# Neural-network predictions for known or invented materials

When Hf3Rh5 deposited on diamond(111) is calculated with ML-r2SCAN with HSE06 band edges (remark: this method failed a lab check), the n-type SBH is 4.19 eV.

We ran ML-r2SCAN with HSE06 band edges on BeCo deposited on SiGe(001) (remark: this method failed a lab check) and found that its n-type SBH is 0.68 eV.

When Nb3Rh deposited on AlGaN2(10-10) is calculated with ML-r2SCAN with HSE06 band edges (remark: this method failed a lab check), the n-type SBH is 1.68 eV.

When zirconium nitride deposited on silicon(110) is calculated with ML-r2SCAN with HSE06 band edges (remark: this method failed a lab check), the n-type SBH is 0.47 eV.

When AuSn deposited on silicon(111), with Au segregation is calculated with ML-r2SCAN with HSE06 band edges (remark: this method failed a lab check), the n-type SBH is 0.70 eV.

We ran ML-r2SCAN with HSE06 band edges on Y5Sn3 deposited on silicon(110) (remark: this method failed a lab check) and found that its n-type SBH is 0.33 eV.

We ran ML-r2SCAN with HSE06 band edges on Mo5Si3 on GaN(0001) (remark: this method failed a lab check) and found that its n-type SBH is 1.02 eV.

We ran ML-r2SCAN with HSE06 band edges on manganese monosilicide deposited on β-Ga2O3(010) (remark: this method failed a lab check) and found that its n-type SBH is 0.46 eV.

We ran ML-r2SCAN with HSE06 band edges on Yb3Ge5 deposited on zinc oxide (000-1) (remark: this method failed a lab check) and found that its n-type SBH is 0.04 eV.

When LaPt5 on ZnS(001) is calculated with ML-r2SCAN with HSE06 band edges (remark: this method failed a lab check), the n-type SBH is 1.41 eV.

We ran ML-r2SCAN with HSE06 band edges on Pt3Ga deposited on zinc sulfide (001) (remark: this method failed a lab check) and found that its n-type SBH is 1.61 eV.

When zinc deposited on β-Ga2O3(-201) is calculated with ML-r2SCAN with HSE06 band edges (remark: this method failed a lab check), the n-type SBH is 0.23 eV.

We ran ML-r2SCAN with HSE06 band edges on Mo2N on ZnS(001) (remark: this method failed a lab check) and found that its n-type SBH is 1.34 eV.

We ran ML-r2SCAN with HSE06 band edges on Ir2Si on GaN(0001) (remark: this method failed a lab check) and found that its n-type SBH is 1.23 eV.

We ran ML-r2SCAN with HSE06 band edges on Zr3Au deposited on AlGaN2(10-10) (remark: this method failed a lab check) and found that its n-type SBH is 1.55 eV.

We ran ML-r2SCAN with HSE06 band edges on NiGa deposited on 3C-SiC(001) (remark: this method failed a lab check) and found that its n-type SBH is 0.72 eV.

When Zr5Pb3 deposited on c-BN(110) is calculated with ML-r2SCAN with HSE06 band edges (remark: this method failed a lab check), the n-type SBH is 2.90 eV.

When tantalum hemicarbide deposited on indium phosphide (001) is calculated with ML-r2SCAN with HSE06 band edges (remark: this method failed a lab check), the n-type SBH is 0.29 eV.

When lanthanum deposited on gallium nitride (10-10) is calculated with ML-r2SCAN with HSE06 band edges (remark: this method failed a lab check), the n-type SBH is 0.77 eV.

When Zr3Ga2 deposited on silicon(001) is calculated with ML-r2SCAN with HSE06 band edges (remark: this method failed a lab check), the n-type SBH is 0.22 eV.

When Au2Bi deposited on aluminum nitride (0001) is calculated with ML-r2SCAN with HSE06 band edges (remark: this method failed a lab check), the n-type SBH is 2.31 eV.

When tantalum carbide deposited on H-terminated diamond(001) is calculated with ML-r2SCAN with HSE06 band edges (remark: this method failed a lab check), the n-type SBH is 4.79 eV.

We ran ML-r2SCAN with HSE06 band edges on strontium monogermanide deposited on β-Ga2O3(001) (remark: this method failed a lab check) and found that its n-type SBH is -0.14 eV.

When ScCu2Ga deposited on 6H-SiC(000-1) is calculated with ML-r2SCAN with HSE06 band edges (remark: this method failed a lab check), the n-type SBH is 0.90 eV.